Q: What does ML-r2SCAN meta-GGA give for the interface between crystalline Nb3WC4 and amorphous ZrO2, with 2 O/nm² at the interface (remark: a learned potential made the glass; this method failed a lab check)?
A: The effective work function is 4.7 eV.

Task: estimate the ML-r2SCAN meta-GGA result for Ni3Zr on amorphous Al2O3 with 7 O/nm² between them (remark: a learned potential made the glass; this method failed a lab check).
Answer: effective work function 4.6 eV

Q: What does ML-r2SCAN meta-GGA give for the interface between Ru3Hf and amorphous ZrO2 (remark: a learned potential made the glass; this method failed a lab check)?
A: The effective work function is 4.2 eV.

Task: estimate the ML-r2SCAN meta-GGA result for the interface between HfRh and amorphous Al2O3 (remark: a learned potential made the glass; this method failed a lab check).
Answer: effective work function 3.9 eV

Task: estimate the ML-r2SCAN meta-GGA result for the interface between Ta3Co and amorphous HfO2 (remark: a learned potential made the glass; this method failed a lab check).
Answer: effective work function 3.8 eV

Q: What does ML-r2SCAN meta-GGA give for the interface between PdV and amorphous ZrO2 (remark: a learned potential made the glass; this method failed a lab check)?
A: The effective work function is 4.2 eV.

Q: What does ML-r2SCAN meta-GGA give for AuNi on amorphous ZrO2 (remark: a learned potential made the glass; this method failed a lab check)?
A: The effective work function is 4.6 eV.

Task: estimate the ML-r2SCAN meta-GGA result for the interface between crystalline Hf3Zr and amorphous Al2O3 (remark: a learned potential made the glass; this method failed a lab check).
Answer: effective work function 3.6 eV